Estimated by a model fitted to DFT

formula; functional; remark; work of separation W_sep [J m⁻²]
Nb₃Sn (110) [Pm3̄n] deposited on ScNbO₄ (010) [P2/c]; surrogate r2SCAN+rVV10; this method failed a lab check: work of separation; 1.85
Fdd2 Y3Ge5(010) on P21/m HfSe3(001); surrogate r2SCAN+rVV10; this method failed a lab check: work of separation; 0.91
Hf₃Te₂ (001) [I4/mmm] deposited on TiC (100) [Fm3̄m]; surrogate r2SCAN+rVV10; -; 0.43
W (100) [Pm3̄n] deposited on ZrRh₃ (100) [Pm3̄m]; surrogate r2SCAN+rVV10; -; 5.59